Machine-learning estimates, not calculations

Formula, Space group, Case, Functional, Pair binding energy (positive means attraction) for neutral pair from neutral constituents [eV]
tetragonal SrTiO3, I4/mcm, Fe on Ti's site next to Hf on Ti's site, estimated DFT-HSE06, -0.04